Surrogate-model predictions

compound	method	remark	ideal work of separation (W_sep) [J m⁻²]
P63/mmc C(0001) on Im-3m Mo(100)	estimated r2SCAN+rVV10	-	1.91
trigonal PtTe₂(0001) deposited on cubic BaMoO₃(100)	estimated r2SCAN+rVV10	-	0.89
P-31c Ti3O(0001) on Im-3m Cs(111)	estimated r2SCAN+rVV10	-	0.82
hexagonal YCu₅(0001) deposited on rhombohedral Ag₃AsS₃(112̄0)	estimated r2SCAN+rVV10	this method failed a lab check: work of separation	2.12